All values below are estimates from a machine-learned model of what the named method would give, not calculations or measurements. Some random noise has been added.

For one cobalt atom in an interstitial position at the buried interface of Sc₅Sn₃-covered Si(001) (remark: an idealized interface), the ML-DFT (r2SCAN) bulk-to-interface segregation energy is -1.73 eV.
For baddeleyite-type HfO₂(111) covered first with sulfur at a dose of 8.2e14 cm^-2 and then with Ag(111) (remark: not checked against measurements), the ML-DFT (r2SCAN) relaxed separation energy per unit area is 0.32 J m⁻².
For reference, the ML-DFT (r2SCAN) work of separation for Pb(001) on Ta-terminated TaB₂(0001) with oxygen at a coverage of 1.12 ML where the two meet (remark: not checked against measurements) is 0.7 J m⁻².
What does ML-DFT (r2SCAN) give for the dopant segregation energy of a single tantalum interstitial where a-Sc₀.₉Al₀.₁O₁.₅ meets Si(001) (remark: an idealized interface; a learned potential made the glass)? -0.4 eV.
